Output of a DFT surrogate for real and hypothetical materials (not calculations)

[ML-r²SCAN] a-SiO2 with a LaSi overlayer (remark: a learned potential made the glass): unrelaxed work of separation = 2.03 J/m²
[ML-r²SCAN] a-ZrO2 with a largely disordered AgRe overlayer, interfacial oxygen 4.5 nm⁻² (remark: a learned potential made the glass; this method failed a lab check): effective work function = 4.75 eV
[ML-r²SCAN+D3] a-Se-As-Ge-Te (33 at.% As, 20 at.% Ge and 6 at.% Te, balance Se) (remark: a learned potential made the glass): estimated gap without tail states = 1.45 eV
[ML-r²SCAN+U] triclinic Rb10Mn2CrI11Cl6 in P-1: electron effective mass = 19.8 m_e
[ML-HSE06 on a learned potential's paths] orthorhombic CaTi4O9 in Pmmn, V(Ca) migration, ion charge: 2, path: the easiest: migration barrier = 1.37 eV
[ML-r²SCAN+rVV10] triclinic Ac2Al2S7 in P1: bulk modulus = 51.8 GPa
[ML-r²SCAN+rVV10] orthorhombic SrAsSe in Pca21, 300 K: isotopically pure lattice thermal conductivity = 1.73 W/(m K)
[ML-r²SCAN] a-Fe0.73B0.24Mo0.03 (remark: a learned potential made the glass; the modulus is about 15% above a fully relaxed glass's): Young's modulus = 186 GPa
[ML-r²SCAN] V4SnSe8 in C2: electronic permittivity by r2SCAN = 14.3
[ML-HSE] orthorhombic ZnSnP14 in Pnma, O atom occupying a P lattice site (remark: further charges may be stable): transition level above valence band (0/-1) = 1.37 eV
[ML-r²SCAN+U] monoclinic Y2Ni2O5 in P21: formation energy = -2.64 eV/atom
[ML-r²SCAN+rVV10] tetragonal Nb4O5 (100)/cubic BaSnO3 (100) interface (remark: this method failed a lab check): work of separation = 3.37 J/m²
[ML-r²SCAN] orthorhombic TlSc2IO8 in Cmmm (remark: without LO-TO splitting): highest zone-center phonon = 761 cm-1
[ML-r²SCAN+rVV10] amorphous Hf14Te74S12 (remark: a learned potential made the glass): density = 5.85 g/cm³
[ML-r²SCAN+rVV10 with HSE06 band edges] hexagonal MoTe2 (0001) on a tetragonal BaWO4 (001) substrate: valence offset (film less substrate) = 2.92 eV
[ML-r²SCAN+rVV10] amorphous Sb38Te41Se21 (remark: a learned potential made the glass): formation energy = -0.06 eV/atom